Surrogate-model predictions

According to ML-estimated HSE06, N on O's site next to Sr on Ti's site in rutile TiO2 (P42/mnm) has an association energy for Fermi level at the host's own trapped hole's level (> 0 is attractive) of 0.31 eV.
According to estimated HSE06, Al_{Ga}–C_{i} in beta-gallium oxide (C2/m, no. 12) has an association energy for neutral pair from neutral constituents (> 0 is attractive) of 0.08 eV.
At the surrogate HSE06 level, Fe_{Hf}–H_{i} in baddeleyite-type hafnium oxide shows an association energy for (Fe_{Hf}-H_{i})• formed from Fe_{Hf}× + H_{i}• (> 0 is attractive) of 0.32 eV.
According to estimated HSE06, N_{Ga}–Sr_{Ga} in wurtzite gallium nitride (P63mc, no. 186) has an association energy for (N_{Ga}-Sr_{Ga})• formed from N_{Ga}•• + Sr_{Ga}′ (> 0 is attractive) of 2.11 eV.
At the ML-estimated HSE06 level, Al_{W}–C_{S} in tungstenite (tungsten disulfide) (P63/mmc, no. 194) shows an association energy for Fermi level at the valence band maximum (> 0 is attractive) of 0.35 eV.
At the ML-estimated HSE06 level, Te_{Ge}–Zn_{Ge} in alpha-germanium shows an association energy for (Te_{Ge}-Zn_{Ge})× formed from Te_{Ge}•• + Zn_{Ge}′′ (> 0 is attractive) of 1.45 eV.
At the ML-predicted HSE06 level, As on O's site next to W on Zr's site in monoclinic ZrO2 (P21/c) shows an association energy for (As_{O}-W_{Zr})′ formed from As_{O}′ + W_{Zr}× (> 0 is attractive) of 0.7 eV.
At the surrogate HSE06 level, Ca_{La}–F_{O} in hexagonal lanthanum oxide shows an association energy for neutral pair from neutral constituents (> 0 is attractive) of 4.69 eV.
According to ML-predicted HSE06, the complex formed by a Si interstitial and vanadium at an interstitial site in c-silicon has an association energy for (Si_{i}-vanadium_{i})× formed from Si_{i}× + vanadium_{i}× (> 0 is attractive) of 2.46 eV.
At the estimated HSE06 level, Lu_{Hf}–Ta_{Zr} in ordered Hf0.5Zr0.5O2 (Pc, no. 7) (chemically ordered alloy) shows an association energy for neutral pair from neutral constituents (> 0 is attractive) of 4.36 eV.
At the ML-HSE06 level, Al_{Ga}–S_{As} in zinc blende gallium arsenide shows an association energy for neutral pair from neutral constituents (> 0 is attractive) of 0.07 eV.
According to ML-estimated HSE06, Mo_{Ga}–Sc_{In} in CuAu-type In0.5Ga0.5As (chemically ordered alloy) has an association energy for (Mo_{Ga}-Sc_{In})× formed from Mo_{Ga}× + Sc_{In}× (> 0 is attractive) of 0.03 eV.